Predictions of a model fitted to DFT.

We ran ML-r2SCAN+rVV10 shifted to the HSE06 gap on monoclinic C₈H₆I₂NiN₂ (C2/m) and found that its birefringence Δn at long wavelengths is 0.31.
When Se2Br3Cl (C2/m) is calculated with ML-r2SCAN+rVV10 shifted to the HSE06 gap, the birefringence Δn at long wavelengths is 0.53.
When triclinic C₃Mn₃N₅ (P1̄) is calculated with ML-r2SCAN shifted to the HSE06 gap, the birefringence Δn at long wavelengths is 0.89.
We ran ML-r2SCAN+rVV10 shifted to the HSE06 gap on K2Ga2O7 (C2/c) and found that its birefringence Δn at long wavelengths is 0.094.